{"formula": "Sc3YC2S2", "sg": "P3m1", "xc": "ML-r2SCAN meta-GGA", "longitudinal sound velocity [km s⁻¹]": 7.93}
{"formula": "YCu2Ga2", "sg": "Cc", "xc": "ML-r2SCAN meta-GGA", "maximum plasma energy ħω_p [eV]": 5.58}
{"formula": "SnNi4As3", "sg": "P-6m2", "xc": "ML-r2SCAN+rVV10", "lowest principal unscreened plasma frequency [eV]": 4.85}
{"formula": "Sr2K2PSb", "sg": "P4mm", "xc": "ML-r2SCAN shifted to the HSE06 gap + spin-orbit coupling", "n(E ⊥ c) at 589 nm": 3.03}
{"formula": "Au3Bi5AgIn3O5", "sg": "P4/nmm", "xc": "ML-r2SCAN+rVV10", "ρλ [×10⁻¹⁶ Ω m²]": 29.2}
{"formula": "Mo4BeO12", "sg": "P1", "xc": "ML-r2SCAN+U and HSE06", "maximum shear piezoelectric coefficient d [pC/N]": 40}
{"formula": "Sn2ZnNi4Y", "sg": "R-3m", "xc": "ML-r2SCAN meta-GGA", "ε_1 at 633 nm": -5.6}
{"formula": "ZnBaAsF", "sg": "P4/nmm", "case": "O-on-As substitution, under the most favorable growth conditions for the defect", "xc": "ML-r2SCAN with HSE06 band edges", "remark": "further charges may be stable", "formation energy at the VBM for charge state -1 [eV]": 3.02}